# Learned estimates of DFT results for real and hypothetical materials (not first-principles results)

According to ML-DFT (r2SCAN), Pt16In6Ge7 (space group Fm-3m) (remark: without LO-TO splitting) has an ω_max(Γ) of 249 1/cm.